Please note that all values here are machine-learned estimates of the indicated method's results, not actual calculations or measurements. Some random noise has been added.

The predicted binding energy (positive if they attract) (between neutral defects) for a vacancy of Zr next to interstitial S in HfZrO4 (Pc, an ordered alloy), using surrogate HSE, is 8.87 eV.
Property: best-site segregation energy (interface minus semiconductor interior); system: Si at a site normally held by Ge at the interface that Ge(110) forms with V3Ge (relaxed from COD 1538974) (remark: an idealized interface); surrogate r²SCAN value: -0.6 eV.
The short answer is that the surrogate r²SCAN segregation energy per atom (most stable interface position minus a position inside the semiconductor) for the Se_Si substitutional defect at the boundary between SiGe(110) and a film of Ba (remark: an idealized interface) is -3.32 eV.
Estimated association energy (isolated defects minus complex) for neutral defects for the (Pdᵢ + Coᵢ) complex in α-germanium (surrogate HSE): about 1.1 eV.
Surrogate r²SCAN | the interface between Ag(111) and β-YF3-structured YF3(001) containing a sheet density of 3.4e14 S atoms per cm² (remark: not checked against measurements) | work of separation | 0.7 J/m²
Using surrogate r²SCAN, we find that the minimum segregation energy (interface minus semiconductor interior, at the most favourable site) for Zn on a host lattice site in the interfacial region of NiSi2 (fluorite type)/Ge(110) (remark: an idealized interface) is about -0.7 eV.
In surrogate r²SCAN, the bulk-to-interface segregation energy associated with Bi on a host lattice site at the junction of ZrGe and Ge(110) (remark: an idealized interface) is -1.4 eV.
In this work, the binding energy E$_b$ (energy released on pairing) for neutral defects for a complex of a substitutional Au atom and a substitutional As atom (AuGe–AsGe) in Ge (germanium) at the surrogate HSE level is 1.1 eV.
Property: interface segregation energy (lowest-energy interface site minus semiconductor bulk site); system: Bi substituting for Si sitting between the alpha-FeSi2 film and the SiGe(100) surface (remark: an idealized interface); surrogate r²SCAN value: about -0.59 eV.
Entry for one H atom in an interstitial position at an interface site in the Ti3Rh5/Si(111) stack (remark: an idealized interface): surrogate r²SCAN segregation energy per dopant atom = about -0.9 eV.
When a single N interstitial in the interfacial region of a-Y0.8Al0.2O1.5/Si(100) (remark: an idealized interface; a learned potential made the glass) is treated with surrogate r²SCAN, the segregation energy is about -2.1 eV.
This section concerns an interface between TaGe2 and Si(110) containing Sb occupying one Si site (remark: an idealized interface), whose minimum segregation energy (interface minus semiconductor interior, at the most favourable site) in surrogate r²SCAN is -1.3 eV.
For a vacancy decorated with two S and two Sb on adjacent substitutional sites in diamond cubic Si (Fd-3m), we find the surrogate HSE total complex binding energy (summed formation energies of the neutral constituents minus that of the neutral cluster) to be 8.8 eV.
Within surrogate HSE, the binding energy (separated minus paired, all defects neutral) for the nearest-neighbour pair of a single vanadium adatom and an added vanadium atom on top of the layer in MoSe2 monolayer comes to 2.6 eV.
